Crystal & Space group & Case & Functional & Remark & Result \\
\hline
Re$_2$RuO$_6$ & I4/mcm & (110) facet & ML-r2SCAN & - & surface energy σ 1.52 J/m2 \\
C$_{17}$H$_{19}$NO$_3$ & P2$_1$ & - & ML-r2SCAN+rVV10 & - & E$_{form}$ -0.18 eV/atom \\
Si$_{10}$As$_{30}$Se$_{60}$ glass (at.%) & - & - & an ML model of a learned potential & - & ρ$_{mass}$ 3.85 g/cm³ \\
monolayer h-BN/VN(100) interface & - & - & ML-r2SCAN+rVV10 & - & unrelaxed work of separation W$_{sep}$ 0.41 J/m2 \\
V(110) in contact with KBr(001) (rock salt type) & - & - & ML-r2SCAN+rVV10 & this method failed a lab check & reversible work per unit area to separate the interface into two free surfaces 0.50 J/m2 \\
V$_2$HfLa$_2$Ge$_4$ & P2$_1$/c & - & ML-r2SCAN & - & shear elastic modulus 63 GPa \\
interface of Ca$_{0.5}$Pb$_{0.5}$Zr$_{0.75}$Hf$_{0.25}$O$_3$ with AgTaO$_3$ grown on SrZr$_{0.75}$Sn$_{0.25}$O$_3$(001) & - & - & an ML model of a dielectric-dependent hybrid with spin–orbit coupling & this method failed a lab check & conduction band step from the first layer to the second layer -1.57 eV \\
indium oxyfluoride (InOF) & P4$_1$2$_1$2 & - & ML-r2SCAN & - & effective mass of electrons 0.29 mₑ \\
Al$_6$Mg$_5$O$_{14}$ & Pmma & - & ML-r2SCAN & - & B$_0$ 187 GPa \\
CdGeAs$_2$(110) covered by rhombohedral InSe(0001) & - & - & ML-r2SCAN+rVV10 with HSE06 band edges & - & valence band step from the substrate to the film -0.59 eV \\
interface of In$_{0.125}$Al$_{0.875}$As with AlP grown on InAs(110) & - & - & ML-HSE06 with spin–orbit coupling & this method failed a lab check & conduction band step from the first layer to the second layer -0.33 eV \\
Y7Ag8GaO16 & Cm & - & ML-B3LYP & - & high-frequency relative permittivity 4.18 \\
InAlHf$_2$ & P4/mmm & (001) facet & an ML model of the study of adsorption in HSE06 (starting from r2SCAN's structures) & - & E$_{ads}$ of NH$_3$ (HSE06) -1.06 eV \\
Fm-3m CaF2(110) on Fm-3m SrO(100) & - & - & ML-r2SCAN+rVV10 with HSE06 band edges & - & valence band step from the substrate to the film -3.78 eV \\
Ge$_7$Si$_{11}$Te$_{38}$S$_{44}$ glass & - & - & ML-r2SCAN+rVV10 & a learned potential made the glass & energy of formation -0.21 eV/atom \\
NiTiC$_2$ & P6$_3$/mmc & (0001) facet & ML-r2SCAN & - & meta-GGA (r2SCAN) adsorption energy for *H -0.61 eV \\
K2Pd & Fm-3m & - & ML-r2SCAN+rVV10 & without LO-TO splitting & maximum zone-center phonon frequency (no LO-TO splitting) 131 cm-1 \\
Mn2SiTe4 & Cmmm & - & ML-r2SCAN & - & shear elastic modulus 22.8 GPa \\
InPS$_4$(100) covered by Ba$_2$In$_2$O$_5$(100) & - & - & ML-r2SCAN+rVV10 with HSE06 band edges & - & valence band step from the substrate to the film 0.69 eV \\
interface of LaAlO$_3$ with Ba$_{0.5}$Sr$_{0.5}$TiO$_3$ grown on LaAl$_{0.75}$Sc$_{0.25}$O$_3$(001) & - & - & an ML model of a dielectric-dependent hybrid with spin–orbit coupling & this method failed a lab check & conduction band step from the first layer to the second layer -1.93 eV \\
lanthanum hafnate (La$_2$Hf$_2$O$_7$) & Fd-3m & - & ML-r2SCAN, quasi-harmonic to first order & - & α$_V$/3 at 300 K (r2SCAN) 8.9 ppm/°C \\
H$_{27}$C$_{33}$N$_3$Cl$_2$O$_5$ & P-1 & - & ML-r2SCAN & - & direction-averaged phonon thermal conductivity of the isotopically pure crystal at 300 K from the Boltzmann transport equation with r2SCAN 1.35 W m⁻¹ K⁻¹ \\
Gd$_3$As$_5$O$_{12}$ & I-43m & at 300 K & ML-r2SCAN & - & lattice thermal conductivity without isotope scattering 2.00 W m⁻¹ K⁻¹ \\
samarium(III) sulfide (Sm$_2$S$_3$) & Ia-3 & (111) facet & ML-r2SCAN & 4f levels left out & ionisation energy 5.85 eV \\